Machine-learning estimates, not calculations

alpha-SnO (space group P4/nmm), lithium–manganese complex (Li<sub>Sn</sub>–Mn<sub>Sn</sub>) by ML-HSE06 → binding energy (positive if they attract) (Li_Sn(-1) + Mn_Sn(+1) → Li_Sn–Mn_Sn(0)) 0.41 eV
zinc-blende SiGe, gallium–beryllium complex (Ga<sub>Si</sub>–Be<sub>i</sub>), ordered alloy by ML-predicted HSE06 → binding energy (positive if they attract) (between neutral defects) 0.67 eV
h-BN (space group P6<sub>3</sub>/mmc), silver–beryllium complex (Ag<sub>B</sub>–Be<sub>B</sub>) by surrogate HSE06 → binding energy (positive if they attract) (Ag_B(+1) + Be_B(0) → Ag_B–Be_B(+1)) 1.53 eV
4H-SiC (space group P63mc), P on Si's site next to interstitial Co by surrogate HSE06 → binding energy (positive if they attract) (P_Si(+1) + Co_i(-1) → P_Si–Co_i(0)) 0.84 eV
wurtzite AlN (space group P6<sub>3</sub>mc), boron–indium complex (B<sub>Al</sub>–In<sub>Al</sub>) by ML-predicted HSE06 → binding energy (positive if they attract) (between neutral defects) 0.18 eV
beta-Si<sub>3</sub>N<sub>4</sub>, hydrogen interstitial defect neighboring a vanadium interstitial defect by ML-HSE06 → binding energy (positive if they attract) (H_i(+1) + vanadium_i(+2) → H_i–vanadium_i(+3)) -1.27 eV
cubic Y<sub>2</sub>O<sub>3</sub>, boron–lithium complex (B<sub>Y</sub>–Li<sub>i</sub>) by ML-predicted HSE06 → binding energy (positive if they attract) (B_Y(+2) + Li_i(+1) → B_Y–Li_i(+3)) 0.33 eV
zinc-blende AlAs, tungsten–tungsten complex (W<sub>Al</sub>–W<sub>Al</sub>) by estimated HSE06 → binding energy (positive if they attract) (W_Al(+2) + W_Al(+2) → W_Al–W_Al(+4)) -0.83 eV
diamond (C), phosphorus–scandium complex (P<sub>C</sub>–Sc<sub>C</sub>) by estimated HSE06 → binding energy (positive if they attract) (P_C(+1) + Sc_C(+1) → P_C–Sc_C(+2)) -0.35 eV
HfO2 (space group Pca21), As on Hf's site next to La on Hf's site by estimated HSE06 → binding energy (positive if they attract) (As_Hf(+1) + La_Hf(0) → As_Hf–La_Hf(+1)) 0.62 eV
HfZrO<sub>4</sub> (space group Pc), phosphorus–chromium complex (P<sub>O</sub>–Cr<sub>i</sub>), ordered alloy by estimated HSE06 → binding energy (positive if they attract) (P_O(-1) + Cr_i(0) → P_O–Cr_i(-1)) 0.67 eV
monoclinic ZrO<sub>2</sub>, calcium–phosphorus complex (Ca<sub>Zr</sub>–P<sub>Zr</sub>) by estimated HSE06 → binding energy (positive if they attract) (Ca_Zr(-2) + P_Zr(+1) → Ca_Zr–P_Zr(-1)) 0.96 eV
2H-WSe2 (space group P63/mmc), Ag on W's site next to Sc on W's site by estimated HSE06 → binding energy (positive if they attract) (Fermi level at the conduction band's bottom) -0.84 eV
hexagonal La2O3 (space group P-3m1), As on La's site next to W on La's site by ML-predicted HSE06 → binding energy (positive if they attract) (As_La(0) + W_La(+3) → As_La–W_La(+3)) 0.82 eV
alpha-quartz SiO2 (space group P3221), interstitial N next to interstitial O by surrogate HSE06 → binding energy (positive if they attract) (N_i(0) + O_i(0) → N_i–O_i(0)) 2.68 eV
zinc-blende GaAs (space group F-43m), fluorine–beryllium complex (F<sub>As</sub>–Be<sub>i</sub>) by ML-predicted HSE06 → binding energy (positive if they attract) (between neutral defects) 2.14 eV
zinc-blende CdTe (space group F-43m), carbon–nickel complex (C<sub>Cd</sub>–Ni<sub>Cd</sub>) by ML-HSE06 → binding energy (positive if they attract) (C_Cd(0) + Ni_Cd(0) → C_Cd–Ni_Cd(0)) 0.17 eV
Cu2O (space group Pn-3m), Ga on Cu's site next to Nb on Cu's site by estimated HSE06 → binding energy (positive if they attract) (between neutral defects) 0.23 eV
wurtzite BeO, lutetium–vacancy complex (Lu<sub>Be</sub>–v<sub>O</sub>) by estimated HSE06 → binding energy (positive if they attract) (Lu_Be(+1) + v_O(0) → Lu_Be–v_O(+1)) 2.07 eV
bixbyite In<sub>2</sub>O<sub>3</sub> (space group Ia-3), carbon–iron complex (C<sub>O</sub>–Fe<sub>In</sub>) by ML-HSE06 → binding energy (positive if they attract) (C_O(+5) + Fe_In(0) → C_O–Fe_In(+5)) 2.22 eV
hexagonal GaN, fluorine–tin complex (F<sub>N</sub>–Sn<sub>Ga</sub>) by ML-predicted HSE06 → binding energy (positive if they attract) (between neutral defects) 1.11 eV
ZnTe (space group F-43m), silver–sulfur complex (Ag<sub>Zn</sub>–S<sub>Te</sub>) by ML-predicted HSE06 → binding energy (positive if they attract) (Fermi level at the conduction band's bottom) 0.26 eV
ZB InP, boron–sodium complex (B<sub>In</sub>–Na<sub>i</sub>) by ML-HSE06 → binding energy (positive if they attract) (Fermi level at the valence band's top) 0.01 eV
diamond cubic Si (space group Fd-3m), aluminum–vacancy pair (Al<sub>Si</sub>–v<sub>Si</sub>) by ML-predicted HSE06 → binding energy (positive if they attract) (between neutral defects) 1.76 eV